Properties predicted by machine learning for real and hypothetical materials (not simulated directly)

Compound, Space group, Case, Method, Result
Ba1 Be2 P2, No. 164, T/K = 300, ML-DFT-r2SCAN, isotopically pure lattice thermal conductivity 10.0 W/mK
O6 Pb1 Ra2 U1, No. 14, -, ML-DFT-r2SCAN, "average LTC at 300 K excluding isotope scattering, from r2SCAN Boltzmann transport calculations 1.27 W/mK"